ML estimates for materials that may not exist

Pd2AuZn4 in R-3m by ML-r²SCAN => modulus of elasticity in shear 25.0 GPa
rocksaline MgWN2 by ML-r²SCAN => high-frequency dielectric constant ε∞ (r2SCAN) 10.2
Mg2SiGeN4 in P4mm, at 300 K by ML-r²SCAN => phonon thermal conductivity of the isotopically pure crystal 56 W/(m·K)
monoclinic LaAg(Ge2O4)(WO4)·H2O in C2/m, no. 12 by ML-HSE => ε_inf 3.67
amorphous Co0.85Fe0.08Y0.07 by ML-r²SCAN (remark: a learned potential made the glass) => material density 8.24 g/cm3
GaAs(100)–IrSi interface by ML-r²SCAN => interface energy per unit area 1.45 J/m²
monoclinic InAlSnO4 in P21/c, no. 14 by ML-r²SCAN => static relative permittivity 12.8
InxAl1−xAs (x = 0.3125)/AlAs0.3125P0.5625Sb0.125 heterojunction on a (001) InAs0.125P0.875 substrate by ML-HSE06 with spin–orbit coupling (remark: this method failed a lab check) => conduction band offset of AlAs0.3125P0.5625Sb0.125 with respect to In0.3125Al0.6875As -0.37 eV